Values estimated by a neural network for materials that may not exist

At the ML-DFT (r2SCAN) level, La3Sn13Ir2Rh2 (P-6) shows a cohesion energy calculated with SO coupling of 4.27 eV atom⁻¹.

According to ML-DFT (r2SCAN), trigonal Zr₃HfSb₄ (P3m1, No. 156) has a cohesion energy calculated with SO coupling of 4.89 eV atom⁻¹.

According to ML-r2SCAN+rVV10, Bi2GeSe5 (P-3m1) has a cohesion energy calculated with SO coupling of 2.89 eV atom⁻¹.

According to ML-DFT (r2SCAN), triclinic TiZr₂YS₂N (P1, No. 1) has a cohesion energy calculated with SO coupling of 6.02 eV atom⁻¹.

According to ML-r2SCAN+rVV10, monoclinic MnCa₅Te₃S₃ (C2/m, No. 12) has a cohesion energy calculated with SO coupling of 4.40 eV atom⁻¹.

At the ML-r2SCAN+rVV10 level, monoclinic TcTl₃Cl₇ (Cm, No. 8) shows a cohesion energy calculated with SO coupling of 3.01 eV atom⁻¹.

According to ML-DFT (r2SCAN), Ca4La3Zn7Au11 (C2/m) has a cohesion energy calculated with SO coupling of 3.48 eV atom⁻¹.

According to ML-DFT (r2SCAN), monoclinic AgSc₆Mg₂Li₃ (C2/m, No. 12) has a cohesion energy calculated with SO coupling of 2.98 eV atom⁻¹.

According to ML-DFT (r2SCAN), Y5ScZn6 (Cmmm) has a cohesion energy calculated with SO coupling of 3.14 eV atom⁻¹.

At the ML-r2SCAN+rVV10 level, monoclinic MnIr₂Se₆ (C2/m, No. 12) shows a cohesion energy calculated with SO coupling of 4.07 eV atom⁻¹.

According to ML-r2SCAN+rVV10, tetragonal Sm₄Sb₃Te (I4/mmm, No. 139) has a cohesion energy calculated with SO coupling of 4.95 eV atom⁻¹.

According to ML-r2SCAN+rVV10, tetragonal barium aluminum sulfide (I422, No. 97) has a cohesion energy calculated with SO coupling of 4.84 eV atom⁻¹.

At the ML-DFT (r2SCAN) level, tetragonal Ir₄MgLa₂As₃ (P4̄m2, No. 115) shows a cohesion energy calculated with SO coupling of 5.17 eV atom⁻¹.

According to ML-DFT (r2SCAN), LiMg3Zn (Cmcm) has a cohesion energy calculated with SO coupling of 1.75 eV atom⁻¹.

At the ML-DFT (r2SCAN) level, monoclinic Au₃Ga₈In₁₆Hf₂₁ (Cm, No. 8) shows a cohesion energy calculated with SO coupling of 4.44 eV atom⁻¹.

According to ML-DFT (r2SCAN), monoclinic Bi₃Ga₇Mg₄Er₂ (P2₁/m, No. 11) has a cohesion energy calculated with SO coupling of 2.76 eV atom⁻¹.